Task: estimate the ML-r²SCAN result for Ti₂Pd₂GaSb (I4̄2d) (remark: without LO-TO splitting).
Answer: highest-frequency Γ mode without LO–TO splitting 262 cm⁻¹